Properties predicted by machine learning for known or invented materials.

Crystal	Space group	Functional	DOS at EF with SOC [per eV per atom]
Ba3I2Pd	Immm	ML-r2SCAN+rVV10	0.519
Au2CuGa2HgW	Fm-3m	ML-DFT (r2SCAN)	0.350